Machine-learning estimates, not calculations

The W-on-Sc substitution immediately neighbouring B substituting for Sc in cubic Sc2O3 was studied in surrogate HSE06 (remark: shallow levels aren't counted), where its ε(-1/-2) measured down from the conduction band edge equals 0.52 eV. Within ML-predicted HSE06, one Be atom in place of a host Sn atom as a nearest neighbour of Sb substituting for Sn in rutile SnO2 [P42/mnm] (remark: shallow levels aren't counted) is found to have a E_C − ε(+2/+1) of 2.63 eV. Within ML-HSE06, a single Ga vacancy adjacent to a vacancy left by a missing Ga atom in In0.5Ga0.5As, with In and Ga in alternate (001) planes (the real alloy is mostly random) (remark: shallow levels aren't counted) is found to have a distance of the -1/-2 level below the conduction band of 0.45 eV. The nearest-neighbour pair of Na at a site normally held by Hf and Ti occupying one Hf site in monoclinic HfO2 was studied in surrogate HSE06 (remark: shallow levels aren't counted), where its transition level below conduction band (+1/0) equals 5.07 eV. Within surrogate HSE06, F on O's site next to S on O's site in alpha-quartz GeO2 (remark: shallow levels aren't counted) is found to have a E_C − ε(+1/-1) of 1.31 eV. Within ML-estimated HSE06, C on Si's site next to Y on Si's site in orthorhombic Si2N2O (remark: shallow levels aren't counted) is found to have a -1/-3 level below the conduction band minimum of 0.73 eV. A complex of Ga in place of one O atom and La on the Sr site in tetragonal SrTiO3 was studied in estimated HSE06 (remark: shallow levels aren't counted), where its charge transition level (+2/+1) below the conduction band minimum equals 1.08 eV. Within ML-predicted HSE06, substitutional Cu on the Al site adjacent to C occupying one O site in α-Al2O3 (remark: shallow levels aren't counted) is found to have a E_C − ε(-1/-2) of 3.91 eV. Within ML-predicted HSE06, P in place of one Ca atom next to interstitial H in CaF2 [Fm-3m] (remark: shallow levels aren't counted) is found to have a -2/-4 transition level relative to the CBM (downward) of 0.81 eV. A vacancy of B next to interstitial Fe in cubic BN was studied in ML-estimated HSE06 (remark: shallow levels aren't counted), where its CBM-referenced depth of ε(+1/0) equals 3.99 eV. The nearest-neighbour pair of the O interstitial and N on the C sublattice in diamond was studied in ML-predicted HSE06 (remark: shallow levels aren't counted), where its depth of the +1/-1 level below the CBM equals 3.04 eV. The 1NN complex of Sn occupying one Si site with a vacant N site in β-Si3N4 was studied in estimated HSE06 (remark: shallow levels aren't counted), where its charge transition level (-1/-3) below the conduction band minimum equals 1.2 eV. Within ML-HSE06, a vacant Cd site directly beside one C atom in an interstitial position in zinc-blende CdTe (remark: shallow levels aren't counted) is found to have a transition level below conduction band (-1/-2) of 0.26 eV. The nearest-neighbour configuration of Re occupying one Ge site and Cr at an interstitial site in zinc-blende SiGe [F-43m] (an ordered alloy) was studied in ML-predicted HSE06 (remark: shallow levels aren't counted), where its CBM-referenced depth of ε(+1/0) equals 0.28 eV. Within ML-predicted HSE06, a single Ga vacancy directly beside S substituting for P in zinc-blende GaP [F-43m] (remark: shallow levels aren't counted) is found to have a CBM-referenced depth of ε(0/-1) of 1.75 eV. The Sn_Ga substitutional defect and substitutional Cd on the Ga site side by side in beta-Ga2O3 was studied in estimated HSE06 (remark: shallow levels aren't counted), where its depth of the +1/0 level below the CBM equals 3.61 eV. A single Ca atom replacing Be and the Fe interstitial on neighbouring sites in wurtzite BeO was studied in estimated HSE06 (remark: shallow levels aren't counted), where its +1/0 thermodynamic level below the CBM equals 4.03 eV. Within ML-HSE06, a single Na interstitial as a nearest neighbour of Mn on the Si sublattice in silicon (remark: shallow levels aren't counted) is found to have a E_C − ε(+1/0) of 0.53 eV. Within surrogate HSE06, the 1NN complex of Cl at a site normally held by S with the Sn-on-Zn substitution in zinc-blende ZnS (remark: shallow levels aren't counted) is found to have a E_C − ε(+3/+1) of 2.23 eV. Within surrogate HSE06, an I atom occupying an O site next to an extra, interstitial Li atom in alpha-quartz SiO2 [P3221] (remark: shallow levels aren't counted) is found to have a +2/+1 level below the conduction band minimum of 3.12 eV. The nearest-neighbour pair of the Si-on-C substitution and a single Au atom replacing C in 4H-SiC was studied in ML-estimated HSE06 (remark: shallow levels aren't counted), where its -1/-2 thermodynamic level below the CBM equals 0.44 eV. A lithium atom occupying a molybdenum site paired with zinc replacing a molybdenum atom in 2H-MoS2 [P63/mmc] was studied in surrogate HSE06 (remark: shallow levels aren't counted), where its -1/-2 transition level relative to the CBM (downward) equals 0.69 eV. A H atom at an interstitial site beside As in place of one O atom in monoclinic ZrO2 [P21/c] was studied in estimated HSE06 (remark: shallow levels aren't counted), where its charge transition level (+4/+2) below the conduction band minimum equals 3.31 eV. A single Al atom replacing Sn immediately neighbouring substitutional Fe on the Sn site in litharge-type SnO was studied in ML-HSE06 (remark: shallow levels aren't counted), where its transition level below conduction band (+1/0) equals 0.35 eV.